Machine-learning estimates, not calculations

Task: estimate the surrogate r2SCAN+rVV10 result for R-3m PtCoO2(01-12) on P63/mmc MoS2(0001) (remark: this method failed a lab check: work of separation).
Answer: interface separation energy 0.74 J/m2